# Learned estimates of DFT results for known or invented materials

ML-HSE06 + spin-orbit coupling gives the In0.3125Al0.3125Ga0.375As/GaAs interface (substrate: GaAs(001)) (remark: this method failed a lab check) a hole barrier from the first layer into the second of -0.05 eV. ML-r²SCAN+rVV10 with HSE06 band edges gives the Fe (110)/Sn-terminated CaSnO3 (010) (orthorhombic perovskite type) interface an electron barrier of 1.05 eV. ML-DFT-r2SCAN predicts that Ta3MoZn8(0001) surface (space group P3m1, #156) has a surface energy of 2.03 J/m². ML-r²SCAN+U gives Mg2CuTa2O8 (space group C2/c, #15) (T = 300 K) an isotopically pure lattice thermal conductivity of 5.0 W/(m K). ML-DFT-r2SCAN gives the (10-13) surface of ErAuAg (space group P63mc) a surface energy of 1.17 J/m². ML-RPBE predicts that the (01-11) surface of HfZr2N3 (space group P-3m1) has an adsorption energy of OOH by RPBE of 1.76 eV. ML-r²SCAN+rVV10 predicts that the WS2 homobilayer (remark: this method failed a lab check) has a work of separation of 0.344 J/m². ML-DFT-r2SCAN gives Zr3CuIr3(10-10) surface (space group P-3, #147) a surface energy of 1.90 J/m². ML-DFT-HSE06 gives glassy Sb10Te45Se45 (remark: a learned potential made the glass) a predicted gap without tail states of 1.33 eV. ML-DFT-HSE06 gives K3TeF7 (space group P4/mbm, #127) a predicted band gap of 5.45 eV. ML-DFT-PBEsol predicts that Ba3IrC4 (space group I4mm) has a resistivity at 300 K of 76 μΩ cm. ML-DFT-r2SCAN predicts that a neutral phosphorus vacancy defect in sodalite-type Mg4P6N12S (at the P-rich extreme) has a formation energy of 9.37 eV. ML-DFT-r2SCAN predicts that an YCu2/InGaAs2 (110) stack has an interface energy of -0.85 J/m². ML-DFT-r2SCAN gives the Co–Zr exchange defect in Zr3CoZn (space group Cmc21, #36) (charge: 0) an energy to exchange two nearby atoms of 1.90 eV. ML-DFT-r2SCAN gives (In,Po)O_x-inserted amorphous SiO2/HfO2 (inserted cations: 75% In, 25% Po) (remark: a learned potential made the glass; this method failed a lab check; the HfO2 is largely crystalline) a threshold shift of -0.438 V. an ML model of a learned potential predicts that amorphous Si73Ta22Sr5 oxynitride with 11% N has a density of 3.57 g/cm³. ML-DFT-r2SCAN predicts that TiTaPbC (space group P63mc) has a formation energy of -0.48 eV per atom. ML-DFT-r2SCAN gives GeSb3Se6 (space group R3, #146) a bulk modulus of 21.4 GPa. ML-DFT-r2SCAN gives Ac2Mo3O12(1 1 0) surface (space group P-421m, #113) (from the bulk band edges) an ionization potential of 8.13 eV. ML-DFT-r2SCAN predicts that Cs2PtSeS6 (space group P-3m1) has a formation energy of -0.64 eV per atom. ML-r²SCAN+rVV10 gives In2SiBr6 (space group R-3c, #167) a formation energy of -0.77 eV per atom. ML-DFT-r2SCAN gives Ba12TiSi3Se5O15 (space group P-1, #2) a hole mass of 3.7 m_e. ML-DFT-r2SCAN gives an YSb/Si (001) stack, with In segregation an interface energy of 1.01 J/m². ML-DFT-r2SCAN predicts that largely disordered AgPb on amorphous Al2O3 (remark: a learned potential made the glass) has a unrelaxed work of separation of 0.35 J/m². ML-DFT-r2SCAN predicts that CaMg2N2 (space group P-3m1) has an electronic permittivity by r2SCAN of 5.12. ML-DFT-r2SCAN gives Be3Al8ZnSi4P16 (space group Ama2, #40) a mean lattice thermal conductivity with one isotope of each element at 300 K by the Boltzmann equation in r2SCAN of 38 W/(m K). ML-r²SCAN+rVV10 predicts that RbCaBr3 (space group F-43m, #216) has a predicted band gap of 5.11 eV. ML-HSE06 + spin-orbit coupling gives the Zn0.9375Cd0.0625S0.375Te0.625/In0.8125Ga0.1875As0.5P0.5 interface (substrate: ZnS0.375Te0.625(110)) (remark: this method failed a lab check) an electron barrier from the first layer into the second of -0.71 eV. ML-DFT-r2SCAN predicts that Sc6Ge2SbSe3 (space group C2/m, #12) has a resistivity at 300 K of 22.5 μΩ cm. ML-r²SCAN+rVV10 predicts that amorphous Si94B6 oxynitride with 77% N (remark: a learned potential made the glass) has a density of 2.89 g/cm³. an ML model of the study of a defect (r²SCAN, against HSE06's band edges) gives gallium on the silicon site in Si3N4 (space group P31c, #159) (remark: further charges may be stable) a defect's formation energy in mid-gap, under the growth that favours it of 0.40 eV. ML-HSE06 + spin-orbit coupling predicts that the Ga0.875In0.125As/Zn0.875Mg0.125S0.375Se0.5Te0.125 interface (substrate: In0.125Al0.875Sb(001)) (remark: this method failed a lab check) has an electron barrier from the first layer into the second of 0.63 eV.